Calculated results with some random noise added

A nitrogen-on-oxygen substitution paired with copper at an interstitial site in α-alumina was studied in approximate hybrid DFT (HSE06) (remark: the host may rearrange around N_O–Cu_i(-2); the host may rearrange around Cu_i(-1)), where its complex binding energy (N_{O}⁻ + Cu_{i}⁻ → (N_{O}–Cu_{i})²⁻, positive = bound) equals 0.04 eV. Within approximate hybrid DFT (HSE06), a lanthanum-on-zirconium substitution paired with a tantalum-on-zirconium substitution in monoclinic zirconia (space group P2_1/c, monoclinic) is found to have a complex binding energy (La_{Zr}⁰ + Ta_{Zr}⁺ → (La_{Zr}–Ta_{Zr})⁺, positive = bound) of 0.4 eV. Within approximate DFT (r2SCAN), iron hopping between interstitial positions in aluminum arsenide (space group F-43m, cubic) (zinc-blende, 1+ charge state, unpaired electrons: 3) is found to have an E_mig for 3D diffusion of 0.37 eV. Within approximate hybrid DFT (HSE06), nickel hopping between interstitial positions in lithium tantalate (space group R3c, rhombohedral) (rhombohedral, 2+ charge state, unpaired electrons: 2) is found to have an Em in the (0 0 1) plane of 1.4 eV. An aluminum-on-magnesium substitution paired with a gallium-on-magnesium substitution in B1 magnesium oxide was studied in approximate hybrid DFT (HSE06), where its transition level (2+/0) below Ec equals 1.47 eV. Within approximate hybrid DFT (HSE06), a single vacancy paired with fluorine at an interstitial site in α-germanium is found to have a complex binding energy (Fermi energy at the conduction band edge, positive = bound) of 0.7 eV. An oxygen-on-carbon substitution paired with a titanium-on-silicon substitution in 4H-silicon carbide was studied in approximate hybrid DFT (HSE06), where its acceptor level (0/−) above Ev equals 2.22 eV. A cadmium-on-gallium substitution paired with a gallium-site vacancy in zinc blende gallium phosphide was studied in approximate hybrid DFT (HSE06) (remark: Cd_Ga–v_Ga can rearrange into a lower defect; v_Ga can rearrange into a lower defect), where its complex binding energy (Cd_{Ga}⁻ + V_{Ga}⁻ → (Cd_{Ga}–V_{Ga})²⁻, positive = bound) equals 0.27 eV. An aluminum-site vacancy paired with hydrogen at an interstitial site in wurtzite aluminum nitride (space group P6_3mc, hexagonal) was studied in approximate hybrid DFT (HSE06), where its acceptor level (0/−) above Ev equals 1.54 eV. Within approximate hybrid DFT (HSE06), Sc on Hf's site next to Si on Hf's site in monoclinic HfO2 (space group P21/c) is found to have an acceptor level (0/−) below Ec of 4.62 eV. A hafnium-on-yttrium substitution paired with the oxygen self-interstitial in cubic yttrium oxide was studied in approximate hybrid DFT (HSE06), where its complex binding energy (Hf_{Y}⁺ + O_{i}²⁻ → (Hf_{Y}–O_{i})⁻, positive = bound) equals 0.55 eV. A boron-on-silicon substitution paired with potassium at an interstitial site in low quartz (silica) was studied in approximate hybrid DFT (HSE06), where its donor level (+/0) below Ec equals 6.45 eV. Si on In's site next to a vacancy of As in CuAu-I ordered InGaAs2 (space group P-4m2) (an ordered alloy) was studied in approximate hybrid DFT (HSE06) (remark: the host may rearrange around Si_In–v_As(0)), where its complex binding energy (Si_{In}⁺ + V_{As}⁺ + 2 e⁻ → (Si_{In}–V_{As})⁰, positive = bound) equals -0.54 eV. Within approximate hybrid DFT (HSE06), Mg on B's site next to O on N's site in h-BN (space group P63/mmc) is found to have a complex binding energy (neutral defects, positive = bound) of 6.3 eV. An yttrium-on-zirconium substitution paired with an oxygen-site vacancy in ordered Hf0.5Zr0.5O2 (space group Pc, monoclinic) (modeled as an ordered alloy) was studied in approximate hybrid DFT (HSE06) (remark: the host may rearrange around Y_Zr(+1)), where its complex binding energy (Fermi level at the host's own trapped hole's level, positive = bound) equals 0.41 eV. A substitutional bismuth atom paired with a substitutional bismuth atom in diamond cubic silicon was studied in approximate hybrid DFT (HSE06), where its complex binding energy (neutral defects, positive = bound) equals -0.13 eV. Mg on Ga's site next to Si on As's site in zinc-blende GaAs (space group F-43m) was studied in approximate hybrid DFT (HSE06), where its complex binding energy (neutral defects, positive = bound) equals 0.08 eV. Within approximate hybrid DFT (HSE06), a titanium-on-gallium substitution paired with hydrogen at an interstitial site in β-gallium oxide is found to have a double donor level (2+/+) above Ev of 2.86 eV. Within approximate hybrid DFT (HSE06), Pt migration by the interstitial mechanism in YF3 (space group Pnma) (orthorhombic, charge +2) is found to have a migration energy along [0 1 0] of 1.58 eV. Within approximate hybrid DFT (HSE06), an arsenic-on-nitrogen substitution paired with the nitrogen self-interstitial in wurtzite gallium nitride is found to have a complex binding energy (As_{N}⁰ + N_{i}⁺ → (As_{N}–N_{i})⁺, positive = bound) of -0.48 eV. Within approximate hybrid DFT (HSE06), an aluminum-on-gallium substitution paired with fluorine at an interstitial site in IGZO (space group P2/m, monoclinic) (modeled as an ordered alloy) (remark: Al_Ga–F_i can rearrange into a lower defect; F_i can rearrange into a lower defect) is found to have a complex binding energy (Al_{Ga}⁰ + F_{i}⁻ → (Al_{Ga}–F_{i})⁻, positive = bound) of 0.39 eV. A phosphorus-on-silicon substitution paired with hydrogen at an interstitial site in zircon-type hafnium silicate was studied in approximate hybrid DFT (HSE06), where its complex binding energy (P_{Si}⁻ + H_{i}⁻ → (P_{Si}–H_{i})²⁻, positive = bound) equals -0.35 eV. Within approximate DFT (r2SCAN), the fluorine–vacancy pair moving on the oxygen sublattice in titanium dioxide (space group P4_2/mnm, tetragonal) (rutile, 3+ charge state) (remark: The guest and the vacancy have formal charges of one sign, so they may repel, and be kept together only by the definition) is found to have an E_mig for 3D diffusion of 0.74 eV. A substitutional aluminum atom paired with a substitutional tin atom in cubic diamond (carbon) was studied in approximate hybrid DFT (HSE06), where its complex binding energy (Fermi energy at the valence band edge, positive = bound) equals 3.92 eV. Within approximate hybrid DFT (HSE06), an arsenic–boron divacancy in c-boron arsenide (remark: v_As–v_B can rearrange into a lower defect; v_As(-1) can rearrange into a lower defect) is found to have a complex binding energy (Fermi energy at the conduction band edge, positive = bound) of 1.58 eV. A fluorine-on-oxygen substitution paired with a hafnium-on-lanthanum substitution in hexagonal lanthanum oxide was studied in approximate hybrid DFT (HSE06), where its double donor level (2+/+) above Ev equals 4.59 eV. Within approximate hybrid DFT (HSE06), a silicon-on-indium substitution paired with a tin-on-indium substitution in zinc blende indium phosphide (remark: at or just beyond a band edge in HSE06) is found to have a double donor level (2+/+) above Ev of 0.89 eV. A calcium-site vacancy paired with the fluorine self-interstitial in fluorite calcium fluoride was studied in approximate hybrid DFT (HSE06), where its complex binding energy (V_{Ca}⁻ + F_{i}⁰ → (V_{Ca}–F_{i})⁻, positive = bound) equals 1.61 eV. Within approximate hybrid DFT (HSE06), a boron-on-beryllium substitution paired with a beryllium-site vacancy in wurtzite beryllium oxide is found to have a double donor level (2+/+) below Ec of 9.35 eV. A boron-on-germanium substitution paired with hydrogen at an interstitial site in zinc blende Si0.5Ge0.5 (modeled as an ordered alloy) was studied in approximate hybrid DFT (HSE06), where its complex binding energy (neutral defects, positive = bound) equals 1.8 eV.